{"formula": "triclinic C11H9Mg3S", "sg": "P-1", "xc": "ML-r2SCAN+rVV10 shifted to the HSE06 gap", "predicted absorption onset relative to the band gap [eV]": 0.19}
{"formula": "KNi(SeO4)F", "sg": "C2/c", "xc": "ML-r2SCAN+U shifted to the HSE06 gap", "predicted absorption onset relative to the band gap [eV]": 0.47}
{"formula": "CuV5(SiO4)6", "sg": "P1", "xc": "ML-r2SCAN+U shifted to the HSE06 gap", "predicted absorption onset relative to the band gap [eV]": 0.01}
{"formula": "La8Mo3Se10S10", "sg": "Cm", "xc": "ML-r2SCAN+rVV10 shifted to the HSE06 gap", "predicted absorption onset relative to the band gap [eV]": 0.18}
{"formula": "orthorhombic Li2TiGeO4", "sg": "Pnma", "xc": "ML-r2SCAN+U shifted to the HSE06 gap", "predicted absorption onset relative to the band gap [eV]": 0.16}
{"formula": "monoclinic Na2SiS3", "sg": "P2_1/c", "xc": "ML-r2SCAN shifted to the HSE06 gap", "predicted absorption onset relative to the band gap [eV]": 0.25}
{"formula": "cubic Ba2CaCrO6", "sg": "Fm-3m", "xc": "ML-r2SCAN shifted to the HSE06 gap", "predicted absorption onset relative to the band gap [eV]": 0.18}
{"formula": "C4H12AlF5N10", "sg": "Fdd2", "xc": "ML-r2SCAN+rVV10 shifted to the HSE06 gap", "predicted absorption onset relative to the band gap [eV]": 0.07}
{"formula": "orthorhombic TbGa4Cu3O9", "sg": "Cmcm", "xc": "ML-r2SCAN shifted to the HSE06 gap", "remark": "4f levels left out", "predicted absorption onset relative to the band gap [eV]": 0.71}
{"formula": "tetragonal CsLiNi2F6", "sg": "P4/mmm", "xc": "ML-r2SCAN+U shifted to the HSE06 gap", "predicted absorption onset relative to the band gap [eV]": 0.22}
{"formula": "orthorhombic Sr2TaN3", "sg": "Cmcm", "xc": "ML-r2SCAN shifted to the HSE06 gap", "predicted absorption onset relative to the band gap [eV]": 0.12}
{"formula": "GaF3", "sg": "Cmcm", "xc": "ML-r2SCAN shifted to the HSE06 gap", "predicted absorption onset relative to the band gap [eV]": 0.41}